indium aluminum nitride (InAl$_3$N$_4$) [Pmn2$_1$], point defect N$_\text{In}$ by ML-DD-RSH-CAM (remark: further charges may be stable) -> (+1/0) charge transition level above the VBM 2.25 eV
intermetallic Co$_2$WAl [Fm$\bar{3}$m] by ML-r2SCAN -> elastic shear modulus 113 GPa
SnB10H10PdC2 [C2/m] by ML-r²SCAN+rVV10 -> electron effective mass m* 1.91 m_0
Ti$_2$V$_2$In$_2$SbAs [R$\bar{3}$m] by ML-PBEsol -> intrinsic resistivity at 300 K 103 μΩ-cm
a-Sb$_{25}$Si$_{19}$Y$_{56}$ by ML-r²SCAN+rVV10 (remark: a learned potential made the glass) -> energy of formation -0.78 eV/atom
strontium gallium oxide (SrGa$_4$O$_7$) [P6$_3$/m] by ML-r2SCAN -> effective mass of holes 2.86 m_0
intermetallic NbW$_2$Cr [F$\bar{4}$3m] by ML-r2SCAN -> bulk elastic modulus 253 GPa
Zn$_4$Be$_3$Si$_3$O$_{12}$Se [P$\bar{4}$3n] by ML-r2SCAN -> electron effective mass m* 0.43 m_0
silver cobalt sulfide (AgCoS$_2$) [R$\bar{3}$m], (01$\bar{1}$2) surface by ML-r²SCAN+rVV10 -> VBM depth below vacuum 5.45 eV
sodium tantalum tungsten nitride (NaTaWN$_4$) [C222$_1$] by ML-r²SCAN+rVV10, quasi-harmonic to first order -> α$_V$/3 at 300 K (r2SCAN) 6.2 ppm/K
Ti3Lu on amorphous ZrO2 by ML-r2SCAN (remark: a learned potential made the glass) -> work of separation with slabs frozen at the interface geometry 4.67 J/m2
amorphous Si61Ge26B13 oxynitride with 42% N by ML-r²SCAN with HSE06's shift (remark: a learned potential made the glass; this method failed a lab check) -> predicted optical band gap E$_g$ from the Tauc plot 4.42 eV